Values estimated by a neural network for materials that may not exist:

orthorhombic germanium disulfide (110) in #43 was studied in ML-r2SCAN+rVV10, where its surface energy equals 0.44 J/m2.
tetragonal Th4AuBa2Sb (001) in #123 was studied in ML-r2SCAN+rVV10, where its surface energy equals 0.57 J/m2.
orthorhombic SrCoO2 (014) in #62 was studied in ML-r2SCAN+rVV10, where its surface energy equals 1.08 J/m2.
Within ML-DFT (r2SCAN), cubic ZnTiCo4 (110) in #216 is found to have a surface energy of 2.32 J/m2.
tetragonal Sr6CBi2 (102) in #123 was studied in ML-DFT (r2SCAN), where its surface energy equals 0.48 J/m2.
tetragonal LaRhCN (001) in #129 was studied in ML-DFT (r2SCAN), where its surface energy equals 1.08 J/m2.
Within ML-DFT (r2SCAN), tetragonal ordered Ga0.75In0.25Sb (110) in #121 is found to have a surface energy of 0.52 J/m2.
tetragonal Li2AuAlAg2 (112) in #122 was studied in ML-DFT (r2SCAN), where its surface energy equals 0.84 J/m2.
Within ML-DFT (r2SCAN), orthorhombic PdSbO4 (001) in #30 is found to have a surface energy of 1.08 J/m2.
orthorhombic Cs3Mg7Sn15O26 (011) in #38 was studied in ML-DFT-LDA, where its surface energy equals 0.55 J/m2.
Within ML-DFT (PBEsol), hexagonal Sc3SiB4 (10-12) in #187 is found to have a surface energy of 2.11 J/m2.
orthorhombic Ta2Al2H (021) in #64 was studied in ML-DFT (PBEsol), where its surface energy equals 1.92 J/m2.
Within ML-r2SCAN+rVV10, trigonal Mn2PS6 (0001) in #162 is found to have a surface energy of 0.16 J/m2.
orthorhombic potassium trisulfide (133) in #70 was studied in ML-DFT (r2SCAN), where its surface energy equals 0.20 J/m2.
Within ML-r2SCAN+rVV10, monoclinic Y6SnSe3S2 (110) in #12 is found to have a surface energy of 1.11 J/m2.
Within ML-DFT (r2SCAN), tetragonal ZrCe2Mg4 (001) in #139 is found to have a surface energy of 0.91 J/m2.
The (111) surface of YIr5As in P4/mmm was studied in ML-DFT (r2SCAN), where its surface energy equals 1.73 J/m2.
The (10-11) surface of FeCu3 in P63/mmc was studied in ML-DFT (r2SCAN), where its surface energy equals 1.79 J/m2.
orthorhombic ScTaB (170) in #63 was studied in ML-DFT (PBEsol), where its surface energy equals 2.21 J/m2.
Within ML-r2SCAN+U+rVV10, tetragonal Y2CuO4 (101) in #139 is found to have a surface energy of 1.36 J/m2.
The (2-1-12) surface of Sn3N4 in P31c was studied in ML-DFT (r2SCAN), where its surface energy equals 1.64 J/m2.
Within ML-DFT (r2SCAN), tetragonal LaAgPoO (101) in #129 is found to have a surface energy of 0.63 J/m2.
Within ML-DFT (r2SCAN), trigonal Mg4Al15Si13N35 (0001) in #156 is found to have a surface energy of 1.84 J/m2.
orthorhombic Sc5RhSe8 (015) in #71 was studied in ML-r2SCAN+rVV10, where its surface energy equals 0.66 J/m2.